Within ML-r2SCAN+rVV10, triclinic C6Li12N2O5S (space group P-1) is found to have an energy separation between the two highest valence bands of 0.022 eV.
orthorhombic P2Rb2Sn (space group Ibam) was studied in ML-r2SCAN+rVV10, where its energy separation between the two highest valence bands equals 0.347 eV.
Within ML-r2SCAN+rVV10, triclinic F2H6O7PbPt4S (space group P-1) is found to have an energy separation between the two highest valence bands of 0.320 eV.
Within ML-r2SCAN+rVV10, RhSF (space group P3m1) is found to have an energy separation between the two highest valence bands of 1.204 eV.
trigonal GeIO6Rb (space group P312) was studied in ML-r²SCAN, where its energy separation between the two highest valence bands equals 0.009 eV.
Within ML-r²SCAN, CdAg6GeP14 (space group C2/m) is found to have an energy separation between the two highest valence bands of 0.195 eV.
Within ML-r2SCAN+rVV10, trigonal AlAuLa2Se5 (space group P-31m) is found to have an energy separation between the two highest valence bands of 0.052 eV.
Within ML-r2SCAN+rVV10, orthorhombic GeP5Rb5Se (space group Pnma) is found to have an energy separation between the two highest valence bands of 0.001 eV.
Within ML-r2SCAN+rVV10, monoclinic Ag2BaSe2SiTe2 (space group C2) is found to have an energy separation between the two highest valence bands of 1.298 eV.
rhombohedral Ag2AsF12P (space group R-3m) was studied in ML-r2SCAN+rVV10, where its energy separation between the two highest valence bands equals 0.004 eV.
monoclinic FGaMoO4 (space group P2_1/c) was studied in ML-r²SCAN, where its energy separation between the two highest valence bands equals 0.003 eV.
RaAgSBr (space group R-3m) was studied in ML-r2SCAN+rVV10, where its energy separation between the two highest valence bands equals 0.001 eV.
trigonal ordered RbLaTe1.5S0.5 (space group P3m1) was studied in ML-r2SCAN+rVV10, where its energy separation between the two highest valence bands equals 0.000 eV.
Within ML-r2SCAN+rVV10, monoclinic BaCaS4Si (space group P2_1/m) is found to have an energy separation between the two highest valence bands of 0.225 eV.
Within ML-r²SCAN, rhombohedral As2Ca3O8 (space group R-3c) is found to have an energy separation between the two highest valence bands of 0.004 eV.
orthorhombic Al2Co2In6O15 (space group Amm2) was studied in ML-r²SCAN, where its energy separation between the two highest valence bands equals 0.014 eV.
Within ML-r²SCAN, hexagonal K2O2Pb (space group P6_3/mmc) is found to have an energy separation between the two highest valence bands of 0.202 eV.
monoclinic Br2FH15OP7 (space group P2_1) was studied in ML-r2SCAN+rVV10, where its energy separation between the two highest valence bands equals 0.004 eV.
monoclinic AsBi3Te3 (space group C2) was studied in ML-r²SCAN, where its energy separation between the two highest valence bands equals 0.254 eV.
tetragonal BeIn2Se4 (space group I-42m) was studied in ML-r2SCAN+rVV10, where its energy separation between the two highest valence bands equals 0.000 eV.
Within ML-r2SCAN+rVV10, cubic Cl6Fr2Po (space group Fm-3m) is found to have an energy separation between the two highest valence bands of 0.403 eV.
monoclinic Cl6H16HgN4 (space group P2/c) was studied in ML-r2SCAN+rVV10, where its energy separation between the two highest valence bands equals 0.002 eV.
In2MgP2S6 (space group C2/c) was studied in ML-r2SCAN+rVV10, where its energy separation between the two highest valence bands equals 0.088 eV.
Li2ReH9 (space group Fd-3m) was studied in ML-r²SCAN, where its energy separation between the two highest valence bands equals 0.002 eV.
Within ML-r²SCAN, orthorhombic Cu2LaNbS4 (space group Ama2) is found to have an energy separation between the two highest valence bands of 0.124 eV.
Within ML-r2SCAN+rVV10, tetragonal K2RbTaTe4 (space group I-42m) is found to have an energy separation between the two highest valence bands of 0.031 eV.
rhombohedral Ag5Mg2Si3Te10 (space group R32) was studied in ML-r2SCAN+rVV10, where its energy separation between the two highest valence bands equals 0.024 eV.
Within ML-r2SCAN+rVV10, Rb3La3PuS8 (space group R-3m) is found to have an energy separation between the two highest valence bands of 0.011 eV.
RbNb3O6(RuO3)2 (space group Pbcm) was studied in ML-r²SCAN, where its energy separation between the two highest valence bands equals 0.001 eV.
monoclinic Cu2Na2S4Si (space group C2/m) was studied in ML-r²SCAN, where its energy separation between the two highest valence bands equals 0.226 eV.
orthorhombic Ga4N2Te3 (space group Pnma) was studied in ML-r2SCAN+rVV10, where its energy separation between the two highest valence bands equals 0.002 eV.
Within ML-r²SCAN, cubic AlCsO2 (space group Fd-3m) is found to have an energy separation between the two highest valence bands of 0.000 eV.